Approximate values from a learned model.

R-3m RbDyS2(11-20)/Pna21 ZnSiN2(010) heterostructure / ML-r2SCAN+rVV10 with HSE06 band edges (remark: 4f levels left out) / VBO (film − the substrate): 0.60 eV
CInScTi2 [P4/mmm, tetragonal] / ML-r2SCAN meta-GGA / resistivity ρ at 300 K: 39.6 μΩ-cm
Cu4MgO3 [P-1, triclinic] / ML-r2SCAN meta-GGA / average electron effective mass: 0.95 m_e
R-3m CdCl2(0001)/I4/mmm Rb2CaH4(001) heterostructure / ML-r2SCAN+rVV10 with HSE06 band edges / VBO (film − the substrate): -3.81 eV
Cd2Cl12PbSn3 [Pc, monoclinic] / ML-HSE06 hybrid DFT / predicted E_g: 4.09 eV
amorphous hafnium lanthanum aluminum oxynitride (Hf0.67La0.29Al0.04O0.995N0.56) / ML-r2SCAN meta-GGA (remark: a learned potential made the glass) / static relative permittivity: 23.4
Co3NbO14Si2Sr3 [P321, trigonal] / ML-r2SCAN+U and HSE06 / clamped-ion dielectric permittivity ε(∞): 3.66
HfRu3Sb4 [P3m1, trigonal] / ML-r2SCAN meta-GGA / ΔE_f: -0.30 eV atom⁻¹
ZnO/AlGaN (Al fraction 0.0625) heterojunction grown on In0.25Ga0.75N(0001) / ML-HSE06+SOC (remark: this method failed a lab check) / VBO (first layer − the second layer): 0.00 eV
amorphous As19Ge26Si8Se47 / ML-r2SCAN+D3 (remark: a learned potential made the glass) / ΔE_form: -0.13 eV atom⁻¹
Cd4Cs [I4/mmm, tetragonal], (103) slab / ML-r2SCAN meta-GGA / OH adsorption energy (r2SCAN): -0.69 eV
Fm-3m TiN(100)/R-3 BiI3(01-12) stack / ML-r2SCAN+rVV10 with HSE06 band edges (remark: this method failed a lab check) / n-type Schottky barrier: -0.01 eV
CrN7Sr4ZnZr2 [Cccm, orthorhombic] / ML-r2SCAN meta-GGA / static dielectric constant ε_0: 22.8
amorphous silicon scandium yttrium oxynitride (Si0.83Sc0.12Y0.05O1.144N0.514) / ML-HSE06 hybrid DFT (remark: a learned potential made the glass) / predicted gap with tail states: 4.41 eV
O6TeTl2 [P212121, orthorhombic], (001) slab / ML-r2SCAN meta-GGA / ionization potential: 7.31 eV
C14H14ICr3O3S [P-1, triclinic] / ML-r2SCAN+rVV10 / hole mass: 23.5 m_e
O10Pd3Sr4 [Pbca, orthorhombic] / ML-r2SCAN meta-GGA / clamped-ion dielectric permittivity ε(∞): 7.71
La2O5Sr2 [Cmmm, orthorhombic] / ML-r2SCAN+rVV10 / hole mass: 1.96 m_e
a-Al0.49La0.44Ta0.07Ox / ML-r2SCAN meta-GGA (remark: a learned potential made the glass) / ΔE_form: -3.39 eV atom⁻¹
β-Ga2O3/β-(Al0.125Ga0.875)2O3 heterojunction grown on β-Al0.5In0.5GaO3(001) / an ML model of a dielectric-dependent hybrid+SOC (remark: this method failed a lab check) / CBO (second layer − the first layer): 0.17 eV
a-S0.46La0.34Te0.2 / ML-r2SCAN with HSE06's shift (remark: a learned potential made the glass; this method failed a lab check) / predicted Tauc optical gap: 2.12 eV
Sc10Sn3Zr3 [P-62m, hexagonal] / ML-r2SCAN meta-GGA / Drude plasma frequency: 1.70 eV
SrCaRu2O6 [Pmmn], (113) surface / ML-r2SCAN meta-GGA / γ_surf: 1.35 J m⁻²
PdSe6Ti [P-1, triclinic] / ML-r2SCAN+rVV10 / bulk modulus B_0: 30.7 GPa